- amorphous 35.5Al₂O₃–58.2BaO–6.4Bi₂O₃ (mol%): ML-r2SCAN+rVV10 (remark: a learned potential made the glass) E_form -3.0 eV atom⁻¹
- RbCuZnS2 in Cmme: ML-r2SCAN+rVV10 effective mass of holes 1.1 m_e
- LiY₄Ti₄HSeO₁₇ in C2/c, No. 15, Mg_Li: ML-r2SCAN with HSE06 band edges (remark: further charges may be stable) (+/0) level relative to the valence band maximum 3.5 eV
- Ca₀.₅Sr₀.₅SnO₃/YLuO₃ heterojunction, strained to KNbO₃ (001): an ML model of a dielectric-dependent hybrid+SOC (remark: this method failed a lab check) E_v(first layer) - E_v(second layer) -1.3 eV
- aluminum containing dissolved hafnium at 850 kelvin: ML-r2SCAN GB segregation free energy -0.3 eV
- Mo₅Si₃ deposited on β-Ga₂O₃(2̄01): ML-r2SCAN with HSE06 band edges (remark: this method failed a lab check) n-type SBH 0.1 eV
- In0.25Ga0.75As0.3125Sb0.6875/In0.75Al0.25As0.8125Sb0.1875 on In0.25Al0.75As0.5Sb0.5(001): ML-HSE06+SOC (remark: this method failed a lab check) E_c(second layer) - E_c(first layer) -0.2 eV
- (32̄1̄2)-oriented Co₈Ga surface in R3̄, No. 148: ML-r2SCAN surface energy γ 2.2 J/m^2
- FeCdTe₂ in P3m1, No. 156: ML-r2SCAN electronic dielectric permittivity ε_el (r2SCAN meta-GGA) 9
- (0001)-oriented ScZrSnC surface in P3̄m1, No. 164: ML-r2SCAN work function 4.6 eV
- rhombohedral RbTbSe₂(101̄4) on orthorhombic BaMgF₄(010): ML-r2SCAN+rVV10 with HSE06 band edges (remark: 4f levels left out) E_v(film) - E_v(substrate) 5.7 eV
- (100)-oriented AlNbO₄ surface in C2/m, No. 12, from the bulk band edges: ML-HSE06 ionization potential 10.8 eV
- monolayer PbI2 on 1T-TaSe2: ML-r2SCAN+rVV10 with HSE06 band edges (remark: this method failed a lab check) n-type SBH 0.7 eV
- amorphous 48.7SiO₂–45.5HfO₂–5.8Sc₂O₃ (mol%): ML-r2SCAN with HSE06's shift (remark: a learned potential made the glass; this method failed a lab check) estimated E_Tauc 6.0 eV
- a-Hf₀.₉₁La₀.₀₅Si₀.₀₄O₁.₂₀₂N₀.₅₁₅: ML-r2SCAN+rVV10 (remark: a learned potential made the glass) tensile modulus 154 GPa
- In₂SnGe₃Pd₁₂Pt₃ in Fm3̄m, No. 225: ML-r2SCAN bulk modulus B_0 172 GPa
- Hf₂SnO₅ in R3m, No. 160: ML-r2SCAN κ_L (avg., isotopically pure, 300 K, r2SCAN-BTE) 3.2 W/(m·K)
- (011)-oriented ScHf₂Ga₃ surface in Imm2, No. 44: an ML model of the study of adsorption in HSE06 (starting from r2SCAN's structures) adsorption energy E_ads of H at the HSE06 level -0.8 eV
- Y2ZrAg in P4/mmm: ML-r2SCAN shear elastic modulus 29 GPa
- NaAg3HfS4 in P21, F on S's site: ML-r2SCAN+rVV10 with HSE06 band edges (remark: further charges may be stable) (0/-) level relative to the valence band maximum 1.8 eV
- (211)-oriented CaMo₃ surface in Fm3̄m, No. 225: ML-r2SCAN surface energy γ 0.9 J/m^2
- Ti₂V₂W₂Zn in I4/mmm, No. 139: ML-r2SCAN estimated band gap E_g 0.0 eV
- P212121 BaGeO3(001) on P21 Te2O5(001): ML-r2SCAN+rVV10 with HSE06 band edges E_v(film) - E_v(substrate) 0.0 eV
- a-Sb₂₇Se₅₈S₁₅: ML-r2SCAN with HSE06's shift (remark: a learned potential made the glass; this method failed a lab check) estimated E_Tauc 1.3 eV